MnAg3S4 in I-42m, tetragonal was studied in ML-r²SCAN, where its average sound speed v_avg equals 1.57 km s⁻¹.
BiZnVO5 in P-1 was studied in ML-r2SCAN+U, where its 44 component of the elastic stiffness tensor in Voigt notation equals 31.6 GPa.
Sr2As2O7 in C2/m, monoclinic was studied in ML-r²SCAN, where its energy separation ΔE to the next valence band equals 0.074 eV.
Within ML-r2SCAN+rVV10, BaTiSe3 in Pbcm is found to have a SOC-corrected cohesive energy of 4.77 eV/atom.
Mg6ScY in P4/mmm, tetragonal was studied in ML-r²SCAN, where its small-sphere absorption in water over the 400–700 nm range equals 20.4 μm²/μm³.
Within ML-HSE, AgZnSO4F in Cmc2_1, orthorhombic is found to have a linear birefringence of 0.030.
Within ML-r²SCAN, AgHfSi in P-6m2, hexagonal is found to have a magnetic moment of 0.000 μB per atom.
KBiTaO3Cl3 in P2_1/c, monoclinic was studied in ML-r²SCAN, where its hydrostatic bulk modulus equals 30 GPa.